ML estimates for possibly hypothetical materials.

Al2Ga3GeAu16 (space group I4, #79)
functional: ML-r2SCAN meta-GGA
predicted E_gap: 0.0 eV

(213)-oriented GeSe2 surface (space group I4/mcm, #140)
functional: ML-GGA-PBEsol
γ_surf: 0.1 J/m^2

interface between MoNb and HfSiO4, interfacial oxygen 2 nm⁻²
functional: ML-r2SCAN meta-GGA
remark: a learned potential made the glass
ideal work of separation with unrelaxed surfaces: 1.8 J/m^2

SrTi4(PO4)6 (space group P4/mbm, #127)
functional: ML-HSE06 hybrid DFT
predicted E_gap: 4.5 eV

a-Co48Fe24Nb22B6 (at.%)
functional: ML-r2SCAN meta-GGA
remark: a learned potential made the glass; the modulus is about 15% above a fully relaxed glass's
Young's modulus: 154 GPa

AlGaSb (31.25% Al)/In0.8125Al0.1875As0.8125Sb0.1875 (substrate: GaSb(110))
functional: ML-HSE06 with spin–orbit coupling
remark: this method failed a lab check
conduction-band edge of In0.8125Al0.1875As0.8125Sb0.1875 above that of Al0.3125Ga0.6875Sb: -1.0 eV

interface between crystalline Mn and Al2O3, interfacial oxygen 4.5 nm⁻²
functional: ML-r2SCAN meta-GGA
remark: a learned potential made the glass; this method failed a lab check
gate electrode EWF: 4.8 eV

Ca (space group Im-3m, #229), dilute limit of Sn doping
functional: ML-r2SCAN meta-GGA
solution energy relative to the elemental solute: -1.4 eV

melt-quenched amorphous Ta0.54Si0.28La0.18O1.7N0.32
functional: ML-r2SCAN meta-GGA
remark: a learned potential made the glass
ΔEf: -2.8 eV atom⁻¹

Te6AsPd8N (space group P321)
functional: ML-r2SCAN meta-GGA
shear modulus of elasticity: 23 GPa

MgGaRuRh3 (space group R-3m, #166)
functional: ML-r2SCAN meta-GGA
shear modulus of elasticity: 92 GPa

(110)-oriented Fr2CsScF6 surface (space group Fm-3m, #225)
functional: ML-r2SCAN meta-GGA
γ_surf: 0.3 J/m^2

tetragonal TiH2(101) on orthorhombic Sr3As4(010)
functional: ML-r2SCAN+rVV10
remark: this method failed a lab check
work of interfacial separation: 0.9 J/m^2

Mg2ZrAl3 (space group Imma)
functional: ML-r2SCAN meta-GGA
free-carrier plasma frequency: 4.0 eV

LaCu2AlSn (space group P4/nmm, #129)
functional: ML-r2SCAN meta-GGA
free-carrier plasma frequency: 4.7 eV

interface between crystalline BeIrN2 and ZrO2
functional: ML-r2SCAN meta-GGA
remark: a learned potential made the glass
ideal work of separation with unrelaxed surfaces: 2.7 J/m^2